Estimated by a model fitted to DFT

TaRu(101) [P4/mmm]/CuSe₂(010) [Pnnm] / estimated r2SCAN+rVV10 / work of separation 3 J/m^2